Estimated by a model fitted to DFT

baddeleyite-type HfO2, Br at a site normally held by O immediately neighbouring Ca at a site normally held by Hf | estimated HSE06 (remark: shallow levels aren't counted) | transition level above valence band (+1/-1) 1.44 eV
4H-SiC (P63mc), Cu interstitial beside a Sc atom occupying a Si site | ML-predicted HSE06 | Fermi-level-dependent binding energy at the conduction band's bottom 0.12 eV